Crystal  Functional  Interface energy [J/m²]
OsO2 on Si(111), with segregated In  ML-r2SCAN  -3.7
film of YZn on Si(110)  ML-r2SCAN  -0.3
Ni2In3 on 4H-SiC(000-1)  ML-r2SCAN  1.7
film of OsB$_{2}$ on 3C-SiC(110)  ML-r2SCAN  2.5
film of RuGa on β-Ga$_{2}$O$_{3}$(100)  ML-r2SCAN  1.4
film of HfNi$_{2}$Si$_{2}$ on AlAs(001)  ML-r2SCAN  1.2
film of Ti$_{2}$N on Si(111), with Pt segregation  ML-r2SCAN  0.4
film of YAs on CdZnTe$_{2}$(110)  ML-r2SCAN  0.2
film of Sc$_{3}$In on AlGaN$_{2}$(000$\bar{1}$)  ML-r2SCAN  -2.3
film of V$_{3}$B$_{2}$ on Si(110), with Er segregation  ML-r2SCAN  0.7
CuAl on AlP(001)  ML-r2SCAN  1.2
CuAl2 on AlP(001)  ML-r2SCAN  1.0
film of ErSi on BeTe(110)  ML-r2SCAN  -0.3
film of Zr$_{6}$FeAl$_{2}$ on Si(111), with In segregation  ML-r2SCAN  0.0
CoAs on Si(001)  ML-r2SCAN  0.9
PdCu on ZnTe(110)  ML-r2SCAN  0.5
Pd2As on Ge(111)  ML-r2SCAN  0.1
film of ScH$_{2}$ on Ge(110)  ML-r2SCAN  0.7
film of HfGe$_{2}$ on GaP(100)  ML-r2SCAN  0.3
film of ScGa$_{2}$ on GaN(0001)  ML-r2SCAN  0.5
NbIr3 on Ge(110)  ML-r2SCAN  1.0
ZrIr2 on InAs(001)  ML-r2SCAN  0.8
film of Y$_{3}$Si$_{5}$ on BP(001)  ML-r2SCAN  0.6
film of Fe$_{2}$B on Si(100)  ML-r2SCAN  2.5